HfSiO4 (space group I4_1/a, #88), N_O, in the growth limit that most favours this defect by ML-r2SCAN with HSE06 band edges (remark: further charges may be stable) → formation energy with Fermi level in mid gap 1.4 eV
La2O2S (space group P-3m1), interstitial La, in the growth that favours it most by ML-r2SCAN with HSE06 band edges (remark: further charges may be stable) → formation energy with Fermi level in mid gap 1.9 eV